Surrogate-model predictions

| crystal | symmetry | case | theory | remark | result |
|---|---|---|---|---|---|
| 3C-SiC | F-43m | Ca on C's site next to F on C's site | estimated HSE06 | shallow levels aren't counted | transition level above valence band (+2/+1) 0.53 eV |
| Si | - | K$_{Si}$–Cu$_{i}$ complex | ML-predicted HSE06 | - | binding energy (positive if they attract) (K_Si(+1) + Cu_i(+1) → K_Si–Cu_i(+2)) 0.53 eV |
| rutile GeO$_{2}$ | P4$_{2}$/mnm, #136 | Te$_{O}$–Te$_{O}$ complex | surrogate HSE06 | shallow levels aren't counted | transition level above valence band (+3/+2) 0.73 eV |
| monoclinic InGaZnO$_{4}$ | P2/m, #10 | Al$_{Ga}$–Ba$_{Ga}$ complex, ordered mixed crystal | ML-predicted HSE06 | - | binding energy (positive if they attract) (Al_Ga(0) + Ba_Ga(0) → Al_Ga–Ba_Ga(0)) 0.21 eV |
| bixbyite In2O3 | Ia-3 | Sr on In's site next to W on In's site | ML-estimated HSE06 | - | binding energy (positive if they attract) (Fermi level at the conduction band's bottom) 1.32 eV |
| rhombohedral LaAlO3 | R-3c | interstitial H next to interstitial Li | ML-estimated HSE06 | - | binding energy (positive if they attract) (H_i(-1) + Li_i(+1) → H_i–Li_i(0)) 0.5 eV |
| β-Si$_{3}$N$_{4}$ | - | Ba$_{Si}$–Si$_{N}$ complex | estimated HSE06 | shallow levels aren't counted | transition level above valence band (+2/+1) 1.43 eV |
| monoclinic HfO$_{2}$ | P2$_{1}$/c, #14 | Al$_{Hf}$–Co$_{i}$ complex | ML-predicted HSE06 | shallow levels aren't counted | transition level below conduction band (+2/+1) 3.92 eV |
| ZnSe | - | Be$_{Zn}$–N$_{Se}$ complex | surrogate HSE06 | - | binding energy (positive if they attract) (Fermi level at mid-gap) 0.02 eV |
| α-Al2O3 | R-3c | vacancy of Al next to a vacancy of Al | estimated HSE06 | shallow levels aren't counted | transition level above valence band (-2/-3) 2.14 eV |
| monoclinic ordered Hf$_{0.5}$Zr$_{0.5}$O$_{2}$ | Pc, #7 | Ba$_{Hf}$–Si$_{O}$ complex, ordered mixed crystal | ML-predicted HSE06 | shallow levels aren't counted | transition level above valence band (+4/+2) 2.71 eV |
| GaN | - | P$_{N}$–Ti$_{Ga}$ complex | estimated HSE06 | - | binding energy (positive if they attract) (P_N(0) + Ti_Ga(+1) → P_N–Ti_Ga(+1)) 0.08 eV |
| zircon (ZrSiO$_{4}$) | - | N$_{O}$–K$_{i}$ complex | ML-predicted HSE06 | - | binding energy (positive if they attract) (N_O(+1) + K_i(+1) → N_O–K_i(+2)) -0.02 eV |
| tetragonal SrTiO3 | I4/mcm | Ag on Sr's site next to As on O's site | ML-predicted HSE06 | - | binding energy (positive if they attract) (Ag_Sr(-1) + As_O(+1) → Ag_Sr–As_O(0)) 0.83 eV |
| ZnTe | F-43m | P migration by the interstitial mechanism, zinc-blende, charge 0 | estimated r2SCAN | - | migration barrier 0.54 eV |
| La2O3 | P-3m1 | Cd migration by the interstitial mechanism, hexagonal, charge +2 | ML-predicted r2SCAN | - | migration barrier 0.57 eV |